Surrogate-model predictions for real and hypothetical materials.

| formula | space group | system | method | remark | result |
|---|---|---|---|---|---|
| In5Sb3SnTe | P1 | point defect Cd_i | an ML model of the study of a defect (r²SCAN+rVV10, against HSE06's band edges) | further charges may be stable | ΔH_f of the defect at E_F = E_VBM + E_g/2 in its most favorable growth limit 1.2 eV |
| AlAs0.875Sb0.125/InAs0.6875P0.3125 on In0.375Ga0.625As(001) | - | - | ML-HSE06+SOC | this method failed a lab check | conduction band offset (InAs0.6875P0.3125 relative to AlAs0.875Sb0.125) -0.7 eV |